Estimates, from a fitted model

# ML-estimated highest Γ-point phonon frequency [meV]; ML-estimated Youngs modulus [gigapascals]; ML-estimated total thermal conductivity [W/(cm K)]
Sm₂Al₀.₂In₀.₈Si₂ is 45.7 110 0.115
ZnC₂O₂ is 240 65 0.0343
TaRbSi3S9 is 79.4 33 0.0102
Ag₀.₁Cu₁.₉WSe₄ is 37.4 39 0.0324
FeClF₄ is 90.0 33 0.0187
BiAlBe₂Te₅ is 66.0 48 0.0121
Al3Ag3MoSe7S is 57.5 47 0.00480
CrS₄GeAg is 53.1 68 0.0074
Mn₂Sr₃O₇ is 83.9 180 0.0238
Gd₂CsHO₃ is 128 90 0.0152
MnCaH₉ is 264 67 0.0285
AgCsN₂ is 189 26 0.0132
Co₃TeSe₃Cl is 42.5 70 0.0176
LaAl₃B₄O₁₂ is 169 200 0.066
Ti₀.₄₅Si₀.₅₅ is 58.0 260 0.210
MnLaO₂ is 59.0 130 0.0300
Cu2Cl2O7 is 129 42 0.0188
In₂CuLa is 22.2 80 0.168
In₂Cu₂Cr₃Cd₃O₁₇ is 113 74 0.0180
Bi₀.₁₈As₁.₈₂Se₃ is 34.4 36 0.0082
Hg₀.₅₈Zn₀.₄₂Se is 27.6 53 0.0093
LuSb₀.₀₁₇H₁.₉₆N₀.₀₀₃ is 153 140 0.414
RuAlAs is 49.0 190 0.100
RbCs₂B₃H₁₂ is 289 15 0.0150